Machine-learning estimates, not calculations

ML-predicted r2SCAN gives Ca on interstitial sites in the +2 charge state in rhombohedral LiTaO3 a diffusion barrier of 2.06 eV. ML-estimated r2SCAN gives the Cr interstitial [+1] in SiO2 (α-quartz) an energy barrier for diffusion (excluding formation) of 0.33 eV. surrogate r2SCAN gives the interstitial Bi atom in the -1 charge state in bulk 2H-WSe2 an energy barrier for diffusion (excluding formation) of 1.51 eV. ML-estimated r2SCAN predicts that Se_int in the 0 charge state in Y2O3 (bixbyite) has a diffusion barrier of 1.01 eV. ML-predicted r2SCAN predicts that Ar in interstitial configuration in charge state 0 in zinc-blende CdTe has a migration energy of 0.77 eV. ML-r2SCAN gives the O_Rh–V_Rh complex in Rh (fcc) a migration energy of 1.29 eV. ML-r2SCAN gives interstitial vanadium diffusion in wurtzite ZnO [P6<sub>3</sub>mc, No. 186] (charge state 0) a migration barrier of 1.01 eV. ML-r2SCAN gives Hf_Ga–V_Ga pair [-2] in GaP [F-43m] (zinc-blende) an activation energy for migration of 2.11 eV. ML-r2SCAN predicts that N(i)(-3) in AlAs [F-43m] (zinc-blende) has a migration energy of 1.62 eV. estimated r2SCAN gives Ru(i) with charge +1 in SiGe, ordered as zinc blende (the real alloy is random) a hopping barrier for long-range diffusion of 0.87 eV. ML-estimated HSE06 predicts that migration of interstitial Sb in Cu2O [Pn-3m] (cuprite, charge +3) has a migration barrier of 0.86 eV. ML-predicted r2SCAN gives interstitial vanadium diffusion in zinc-blende ZnTe (+1 charge state) a migration barrier of 0.6 eV. ML-predicted r2SCAN predicts that Cr on interstitial sites [+3] in In0.5Ga0.5As, with In and Ga in alternate (001) planes (the real alloy is mostly random) has a migration enthalpy of 1.01 eV. surrogate r2SCAN gives the Mo interstitial [+2] in zinc-blende InP a hopping barrier for long-range diffusion of 1.22 eV. ML-predicted r2SCAN predicts that Ba_Hf–V_Hf pair [-6] in monoclinic HfO2 has a hopping barrier for long-range diffusion of 3.2 eV. ML-predicted HSE06 gives Sr migration by the vacancy mechanism in In2O3 [Ia-3] (bixbyite, on In's site, paired with a vacancy of In, charge -4) a diffusion barrier of 2.23 eV. ML-r2SCAN predicts that migration of interstitial Ni in SrTiO3 [I4/mcm] (tetragonal, charge +1) has a migration enthalpy of 1.69 eV. surrogate r2SCAN predicts that Te on interstitial sites [+2] in rutile SnO2 has a hopping barrier for long-range diffusion of 1.08 eV. ML-HSE06 gives Br migration by the vacancy mechanism in HfSiO4 [I41/amd] (zircon-type, on O's site, paired with a vacancy of O, charge -1) a hopping barrier for long-range diffusion of 4.5 eV. surrogate HSE06 gives C_O with a neighbouring V_O in charge state 0 in ZrSiO4 (zircon-type) a diffusion barrier of 2.25 eV. surrogate r2SCAN gives interstitial Nb atoms carrying total charge +1 in zinc-blende GaAs a long-range migration barrier of 1.48 eV. surrogate r2SCAN gives N_O bound to a nearest-neighbour O vacancy in the +3 charge state in ZrO2 [P21/c] (monoclinic) a diffusion barrier of 1.74 eV. surrogate r2SCAN gives S atom at an interstitial site, q = 0 in ZnSe [F-43m] (zinc-blende) a long-range migration barrier of 0.66 eV. ML-estimated r2SCAN predicts that Ti on the Si site paired with a Si vacancy carrying total charge 0 in 4H-SiC has a migration enthalpy of 5.37 eV. estimated HSE06 gives interstitially diffusing S, q = +2 in rutile GeO2 a kinetic barrier to long-range diffusion of 1.6 eV. ML-r2SCAN predicts that N interstitial with charge 0 in BAs (zinc-blende) has a long-range migration barrier of 1.5 eV. surrogate r2SCAN predicts that Zn on Ta moving with a neighbouring V_Ta in TaC [Fm-3m] (rock-salt) has a migration energy of 4.33 eV. surrogate HSE06 predicts that mobile interstitial I with charge -1 in CaF2 [Fm-3m] (fluorite-type) has a long-range migration barrier of 1.37 eV. ML-r2SCAN predicts that interstitial Pd diffusion in Al2O3 [C2/m] (θ-phase, charge +1) has a rate-limiting migration barrier of 0.37 eV. estimated r2SCAN gives Ta migration by the interstitial mechanism in Si2N2O [Cmc21] (orthorhombic, charge +1) an activation energy for migration of 0.88 eV. surrogate r2SCAN predicts that Sr_Cu with a neighbouring V_Cu in Cu [Fm-3m] (fcc) has a diffusion barrier of 1.17 eV.